These calculated values have been blurred a little, so none is exact

approximate HSE06 run on monoclinic HfO2, Nb in place of one Hf atom beside a La_Hf substitution finished: ε(0/-1) − E_V = 3.61 eV
approximate HSE06 run on 4H-SiC, single Si vacancy and a vacancy left by a missing C atom side by side (remark: v_Si can rearrange into a lower defect) finished: association energy for v_C(0) + v_Si(-1) → v_C–v_Si(-1) = 3.51 eV